Note: every value here is a machine-learned estimate of the named method's result; none was calculated or measured. Some random noise has been added.

Result for the nearest-neighbour configuration of substitutional Sb on the O site and a vacancy on the Sc sublattice in Sc2O3, ML-predicted HSE06 level, binding energy (energy released when two neutral defects form a neutral pair): 7.91 eV.
When a pair of adjacent defects in InGaZnO4 comprising Sr at a site normally held by In and the In vacancy is treated with ML-predicted HSE06, the pair binding energy (neutral charge states, negative if unbound) is -0.5 eV.
ML-predicted HSE06 puts the pairwise binding energy for a defect pair in cuprite Cu2O with one Cr atom in place of a host Cu atom next to an interstitial Mn atom (remark: all defects neutral) at 2.9 eV.
The pairing energy (isolated neutral defects minus neutral pair, positive if bound) for the 1NN complex of the Si-on-B substitution with a single Mn interstitial in zinc-blende BAs, according to ML-predicted HSE06, is 0.56 eV.
The ML-predicted HSE06 defect-defect binding energy for the nearest-neighbour pair of the Cl-on-Se substitution and a single Zn interstitial in bulk 2H-WSe2 (remark: all defects neutral) is 0.3 eV.
The ML-predicted HSE06 value of the pair dissociation energy (energy needed to split the neutral pair into isolated neutral defects) for a single Nb adatom and the S adatom on neighbouring sites in monolayer MoSe2 is 2.4 eV.
With ML-predicted HSE06, the pair binding energy (energy of the isolated neutral defects minus that of the neutral pair) for an interstitial Sc atom immediately neighbouring the H-on-S substitution in MoS2 (P63/mmc) is 1.5 eV.
The value we adopt for the ML-predicted HSE06 binding energy (cost of moving the two defects far apart, all species neutral) of one N atom in place of a host O atom immediately neighbouring P at a site normally held by Al in α-Al2O3 is 6.10 eV.
ML-predicted HSE06 binding energy (cost of moving the two defects far apart, all species neutral) for zircon, ZrSiO4 with an extra C atom between lattice sites sitting right next to the Nb_Zr substitutional defect: about 2.7 eV.
Here the binding energy for Te substituting for C next to Sb substituting for C in 4H-SiC (remark: all defects neutral) is given by ML-predicted HSE06 as -0.02 eV.
ML-predicted HSE06 | one Pd atom in an interstitial position next to Te substituting for O in θ-Al2O3 | association energy (energy released on pairing, with all species neutral) | 0.2 eV
The ML-predicted HSE06 prediction for the pair stabilization energy (energy saved by combining two neutral defects into a neutral complex) of a single F atom replacing O and As occupying one La site side by side in hexagonal La2O3 is 0.44 eV.
Method: ML-predicted HSE06; property: pairing energy (isolated neutral defects minus neutral pair, positive if bound); structure: GeO2 (P42/mnm) with the Pt_Ge substitutional defect sitting right next to one Sb atom in place of a host Ge atom; value: 2.49 eV.
The ML-predicted HSE06 number for the defect-defect binding energy of Cl substituting for Te adjacent to substitutional Na on the Zn site in ZnTe (F-43m) (remark: all defects neutral) is 2.77 eV.
Going by ML-predicted HSE06, the pairing energy (isolated neutral defects minus neutral pair, positive if bound) for the Zn_i defect in the first coordination shell of the Ti interstitial in InGaZnO4 (P2/m) should be -1.2 eV.
